These calculated values have been blurred a little, so none is exact.

For the EF − Ev at the interface for P63/mmc Hf(0001) on Cmc21 Ca3Ti2O7(100) (remark: this method failed a lab check: a barrier's change between two metals on one substrate), the approximate r2SCAN+rVV10 with HSE06 band edges value is about 4.37 eV.
Evaluating the EF − Ev at the interface for vanadium aluminum carbide on gallium phosphide (001) (remark: this method failed its lab check) with approximate r2SCAN with HSE06 band edges gives 1.52 eV.
Applied to amorphous hafnium oxide covered by La3Si (remark: a learned potential made the glass; doubtful), approximate r2SCAN with HSE06 band edges gives the EF − Ev at the interface as 4.36 eV.
The predicted EF − Ev at the interface for the pentamolybdenum trisilicide (101)/Sr3P2O8(0001) contact (remark: this method failed a lab check: a barrier's change between two metals on one substrate), using approximate r2SCAN+rVV10 with HSE06 band edges, is about 4.2 eV.
Note on α-FeSi2 on silicon(001), with interfacial Al (remark: this method failed its lab check): EF − Ev at the interface with approximate r2SCAN with HSE06 band edges is about 0.62 eV.
